Ni4B3 on diamond(110) / ML-r²SCAN with HSE06 band edges (remark: this method failed a lab check) / φ<sub>Bn</sub>: 4.39 eV
Ge5Mo9N5 [P4/mmm] / ML-DFT-r2SCAN / room-temperature resistivity: 53 μΩ·cm
Cd3 Mg8 Se12 Zn1 [R3m] / ML-r²SCANh / formation energy: -1.27 eV per atom
film of hexagonal MgB<sub>2</sub>(0001) on tetragonal ZrO<sub>2</sub>(001) / ML-r²SCAN+rVV10 (remark: this method failed a lab check) / interfacial work of separation: 1.86 J/m2
film of bcc Na(110) on orthorhombic Ta<sub>3</sub>N<sub>5</sub>(001), coincidence cell 2 / ML-r²SCAN+rVV10 (remark: this method failed a lab check) / interfacial work of separation: 1.38 J/m2
crystalline VAlC2 on amorphous SiO2 / ML-DFT-r2SCAN (remark: a learned potential made the glass; this method failed a lab check) / WF_eff: 3.75 eV
Nb8 O14 Sr1 [Pbam], H<sub>i</sub> / an ML model of the study of a defect (r²SCAN, against HSE06's band edges) (remark: further charges may be stable) / E<sub>f</sub>(defect) at E<sub>F</sub> = (E<sub>V</sub> + E<sub>C</sub>)/2 for the most favorable chemical potentials: -0.04 eV
Al1 Ge1 Ni2 [Pmc2<sub>1</sub>] / ML-DFT-r2SCAN / plasma energy: 5.04 eV